A fitted model's guesses for real and hypothetical materials

RbMgN in P4/nmm / ML-r²SCAN+rVV10 (remark: without LO-TO splitting) / highest zone-center phonon frequency: 521 cm⁻¹
Cd2ZnSe2S in Cmc21, Zn vacancy, in the growth that favours it most / ML-r²SCAN+rVV10 with HSE06 band edges (remark: further charges may be stable) / formation energy with Fermi level in mid gap: 1.60 eV
SrSnₓTi₁₋ₓO₃ (x = 0.75)/PbTiO₃ heterostructure, pseudomorphic on SrSn₀.₇₅Ti₀.₂₅O₃(001) / an ML model of a dielectric-dependent hybrid+SOC (remark: this method failed a lab check) / hole barrier from the first layer into the second: -1.54 eV
a-Si₀.₆₁K₀.₃₉O₁.₀₄₇N₀.₂₄₆ / ML-r²SCAN+rVV10 (remark: a learned potential made the glass) / formation energy: -2.43 eV/atom
AlAs (aluminum arsenide) in P4/nmm, (100) slab / an ML model of the study of adsorption in HSE06+D4 (starting from r²SCAN+rVV10's structures) / adsorption energy of CO by HSE06+D4: -0.51 eV
MgSn2O5 in Cmcm, Cu on Mg's site, in the growth that favours it most / ML-r²SCAN with HSE06 band edges (remark: further charges may be stable) / formation energy with Fermi level in mid gap: 0.27 eV
CdS(101̄0)–ZrN interface / ML-r²SCAN with HSE06 band edges (remark: this method failed a lab check) / electron barrier: 0.11 eV
bilayer CaFe2(H2O)2 / ML-r²SCAN+rVV10 (remark: this method failed a lab check) / work of separation: 0.502 J/m²
As₂Cd₄La₂Na₂S₂Se₃ in R3m, (0001) slab / ML-r2SCAN / surface energy: 0.40 J/m²
bilayer PbBi2Te4 / ML-r²SCAN+rVV10 (remark: this method failed a lab check) / work of separation: 0.307 J/m²
monolayer PtS₂/NbC(100) interface / ML-r²SCAN+rVV10 with HSE06 band edges (remark: this method failed a lab check) / electron barrier: 0.70 eV
amorphous Al42Si31Sr27 oxide / an ML model of a learned potential / density: 3.15 g/cm³